* Ba2PtSi3 (Pmm2): ML-r²SCAN Debye temperature 284 K
* BeCdTeSe (R3m): ML-r2SCAN+rVV10 vibrational free energy (100 K) 29.8 meV/atom
* C6H6AgLiN4 (P21/c): ML-r2SCAN+rVV10 vibrational free energy (50 K) 181.7 meV/atom
* MgZnSn2Sb4 (I-4), T = 300 K: ML-r2SCAN+rVV10 lattice thermal conductivity in 100 nm grains 3.33 W/(m K)
* ErCuGe (Fd-3m): ML-r²SCAN reflectance (550 nm) 57.6 %
* CrNi4Ag3 (R-3m): ML-r²SCAN lowest plasma frequency 2.99 eV
* actinium oxyfluoride (AcOF) (Pbca): ML-r2SCAN + SOC valence spin splitting coefficient α 0.0000 eV Å
* Mg3MnPt4S4O24 (P1): ML-r2SCAN+U and HSE06 refractive index 1.88
* Rb4CsReO6 (C2/m): ML-r2SCAN shifted to the HSE06 gap onset of direct absorption at 10 per μm 4.11 eV
* PbUV2O9 (P21/c), H_i center, optimal growth conditions for forming the defect: ML-r2SCAN with HSE06 band edges (remark: further charges may be stable) formation energy with Fermi level at valence band top (charge -1) 4.95 eV
* film of cubic CaTe(100) on cubic GaAs(110): ML-r2SCAN+rVV10 with HSE06 band edges conduction offset (film less substrate) 0.50 eV
* TaNb2O3 (P4/mmm): ML-r²SCAN highest plasma frequency 4.99 eV
* Cs5AgBi2 (R-3m), at 300 K: ML-r2SCAN+rVV10 median speed (heat carriers) 1.078 km/s
* SmPd5Cu4 (Cmmm): ML-r²SCAN lowest plasmon 8.7 eV
* Na2IClO8 (I41/a): ML-r²SCAN total infrared intensity 4405 km/mol
* BaBiAgSe3 (P21): ML-r2SCAN+rVV10 shifted to the HSE06 gap birefringence at 589 nm 0.36